These calculated values have been blurred a little, so none is exact

m-HfO2, S–Sn defect pair (S_{O}–Sn_{Hf})
functional: approximate DFT-HSE06
remark: a level of S_O–Sn_Hf may be missing
E(4+/2+) - E_VBM: 1.48 eV